Approximate values: calculated results with some random noise added.

The segregation energy at the most favourable site for Al with Nb in solid solution (500 K), according to approximate r2SCAN, is -0.52 eV.
If you need the segregation energy at the most favourable site for Y in Pd at 750 K, approximate r2SCAN gives about -0.8 eV.
Note that the approximate r2SCAN segregation energy at the most favourable site for Pt with Ni in solid solution (400 K) is about -0.31 eV.
Evaluating the segregation energy at the most favourable site for Ni with Cr in solid solution (650 K) with approximate r2SCAN gives -0.43 eV.
The segregation energy at the most favourable site that approximate r2SCAN assigns to Ru with Ni in solid solution (700 K) is about -0.83 eV.
